Surrogate-model predictions

## Im-3m V(110) grown on P4<sub>2</sub>/mnm MgF<sub>2</sub>(110)
ML-r²SCAN+rVV10 results
remark: this method failed a lab check: work of separation
ideal work of separation: 0.93 J m-2

## Sr<sub>2</sub>TiO<sub>4</sub>(001) (K2NiF4 type)–Pb(111) interface
ML-r²SCAN+rVV10 results
remark: this method failed a lab check: a work of adhesion's change between two substrates
ideal work of separation: 0.54 J m-2

## I-43d Y<sub>2</sub>C<sub>3</sub>(100) grown on P6/mmm YB<sub>2</sub>(11-20)
ML-r²SCAN+rVV10 results
ideal work of separation: 1.75 J m-2

## Fd-3m LuRh2(110) on P-6m2 TaN(10-10)
ML-r²SCAN+rVV10 results
ideal work of separation: 2.86 J m-2

## P63/mmc Zr(0001) on I4/mcm Mo5Si3(110)
ML-r²SCAN+rVV10 results
ideal work of separation: 4.04 J m-2

## C2/m Ni3Sn4(20-1) on I41/amd ScVO4(100)
ML-r²SCAN+rVV10 results
remark: this method failed a lab check: work of separation
ideal work of separation: 0.46 J m-2

## Fm-3m RaF<sub>2</sub>(111) grown on R-3m YOF(0001)
ML-r²SCAN+rVV10 results
ideal work of separation: 1.03 J m-2

## Pm-3m Ti<sub>3</sub>AlN(100) grown on Pnma ThS<sub>2</sub>(100)
ML-r²SCAN+rVV10 results
remark: this method failed a lab check: work of separation
ideal work of separation: 2.26 J m-2

## Ba(110) on Ta2O5(100) (B-type pentoxide structure)
ML-r²SCAN+rVV10 results
remark: this method failed a lab check: a work of adhesion's change between two substrates
ideal work of separation: 1.27 J m-2

## Pm-3m RuAl(110) on I4/m Ti4O5(101)
ML-r²SCAN+rVV10 results
ideal work of separation: 4.21 J m-2

## I4/mcm W<sub>5</sub>Si<sub>3</sub>(110) grown on R-3m KLaTe<sub>2</sub>(10-14)
ML-r²SCAN+rVV10 results
remark: this method failed a lab check: work of separation
ideal work of separation: 1.1 J m-2

## LaAlO<sub>3</sub>(10−14) (rhombohedral perovskite type)–Ti(0001) interface
ML-r²SCAN+rVV10 results
remark: this method failed a lab check: a work of adhesion's change between two substrates
ideal work of separation: 2.56 J m-2

## Pm-3m TiRe(110) grown on Pbca ZnSb(100)
ML-r²SCAN+rVV10 results
remark: this method failed a lab check: work of separation
ideal work of separation: 2.86 J m-2

## P6/mmm HfB<sub>2</sub>(10-11) grown on R-3m Ti<sub>5</sub>Al<sub>2</sub>C<sub>3</sub>(0001)
ML-r²SCAN+rVV10 results
ideal work of separation: 4.17 J m-2

## C(0001) (graphite structure)–La(111) interface
ML-r²SCAN+rVV10 results
remark: this method failed its lab check
ideal work of separation: 0.82 J m-2

## P6<sub>2</sub>22 TaGe<sub>2</sub>(10-11) grown on R-3m KDyS<sub>2</sub>(0001)
ML-r²SCAN+rVV10 results
remark: this method failed a lab check: work of separation
ideal work of separation: 0.34 J m-2

## I4/mcm Zr2Ni(110) on Fd-3m Si(111)
ML-r²SCAN+rVV10 results
remark: this method failed a lab check: work of separation
ideal work of separation: 3.88 J m-2

## I4<sub>1</sub>/a BaMoO<sub>4</sub>(001) grown on Fm-3m BaO(100)
ML-r²SCAN+rVV10 results
ideal work of separation: 0.64 J m-2

## AgMg(110) on TaC(110) (rock salt structure)
ML-r²SCAN+rVV10 results
remark: this method has passed no lab check, and failed one on pairs that react
ideal work of separation: 2.82 J m-2

## P-42<sub>1</sub>m AgYTe<sub>2</sub>(001) grown on F-43m BN(100)
ML-r²SCAN+rVV10 results
ideal work of separation: 0.83 J m-2

## Pnma PdSi(111) grown on P6<sub>3</sub>/mmc WSe<sub>2</sub>(0001)
ML-r²SCAN+rVV10 results
remark: this method failed a lab check: work of separation
ideal work of separation: 0.67 J m-2

## Pnma Nb<sub>2</sub>C(100) grown on Cmcm Hf<sub>3</sub>AlN(001)
ML-r²SCAN+rVV10 results
ideal work of separation: 3.27 J m-2

## Pm-3m YPd<sub>3</sub>(111) grown on I4/mcm Nb<sub>5</sub>Si<sub>3</sub>(101)
ML-r²SCAN+rVV10 results
ideal work of separation: 3.36 J m-2

## Fd-3m LaMg<sub>2</sub>(100) grown on Fm-3m LiF(100)
ML-r²SCAN+rVV10 results
remark: this method failed a lab check: work of separation
ideal work of separation: 0.43 J m-2